Surrogate-model predictions

pyrite-type PdSb₂(110)/tetragonal PdS(101) interface; surrogate r2SCAN+rVV10 (remark: this method failed a lab check: work of separation); work of separation 1.84 J/m²